ML estimates (not calculations).

The (01-1) surface of Y16Mo15O48Se (P-1) was studied in ML-r²SCAN+U, where its surface energy σ equals 1.51 J m⁻².